Estimated by a model fitted to DFT

ML-predicted HSE06 gives a complex of Hf in place of one C atom and O in place of one C atom in diamond an association energy for Hf_C(0) + O_C(-2) → Hf_C–O_C(-2) of 5.13 eV.

ML-predicted HSE06 gives the Cl_S substitutional defect with K substituting for Zn as its nearest neighbour in zinc-blende ZnS (space group F-43m) a neutral-state association energy of 4.23 eV.